Machine-learning estimates, not calculations

Calculations on P63/mmc La(0001) on I4/mmm Pa(110) with estimated r²SCAN+rVV10 yield a work of separation of 2.5 J m⁻². With estimated r²SCAN+rVV10, we obtain for Au(111)/WO2(111) (remark: this method has passed no lab check, and failed one on pairs that react) a work of separation of 1.3 J m⁻². Calculations on ε-Cu15Si4(110) covered by hexagonal Ru(10-11) with estimated r²SCAN+rVV10 yield a work of separation of 4.6 J m⁻². Calculations on rhombohedral perovskite LaCuO3(01-12) covered by hexagonal Ti2AlC(0001) with estimated r²SCAN+rVV10 yield a work of separation of 8.7 J m⁻².